ML estimates (not calculations).

Ra12Si8Ge8Se3S (Cc, No. 9) was studied in ML-hybrid DFT (HSE06), where its ε∞ equals 8. Within ML-r²SCAN+U, RbSrVF6 (Imma) is found to have an estimated energy band gap of 1.9 eV. Within ML-hybrid DFT (HSE06), Ag4IClF2 (P-43n) is found to have an estimated energy band gap of 1.8 eV. La3Al3Ag2Sn2Au2 (I-4m2) was studied in ML-DFT (r2SCAN), where its K0 equals 80 GPa.